Surrogate-model predictions

{"formula": "3C-CSi", "sg": "F-43m, cubic", "case": "Sn hopping between interstitial positions, net charge 0", "xc": "ML-estimated r2SCAN", "migration barrier [eV]": 2.24}